These calculated values have been blurred a little, so none is exact

Task: estimate the approximate HSE06 result for the Al_Hf-Sr_Hf pair in polar orthorhombic HfO2 (remark: the host may rearrange around Al_Hf–Sr_Hf(0); the host may rearrange around Al_Hf–Sr_Hf(-1)).
Answer: position of the 0/-1 level above the VBM 0.31 eV